Estimated by a model fitted to DFT

crystal & functional & remark & work of interfacial separation [J/m^2] \\
\hline
MoTe$_{2}$ (001) [P2$_{1}$/m] on BAs (110) [F$\bar{4}$3m] & surrogate r²SCAN+rVV10 & this method failed a lab check: work of separation & 0.3 \\
BaMoO$_{3}$ (100) [Pm$\bar{3}$m] on SrSnO$_{3}$ (010) [Pnma] & surrogate r²SCAN+rVV10 & this method failed a lab check: work of separation & 3 \\